Formula	Symmetry	Theory	Spin polarisation of current [%]
Cu2Mo2TiZn3	#2	ML-r²SCAN	3
B2KRh14Ru3Zn	#129	ML-r²SCAN	6
Co4Fe2Ru2Y5	#139	ML-r²SCAN	30
Mg3In2Ni3PdRu3	P2/m	ML-r²SCAN	23